monolayer MoSe2 on W(100) / ML-r²SCAN+rVV10 with HSE06 band edges (remark: this method failed a lab check) / electron barrier 0.8 eV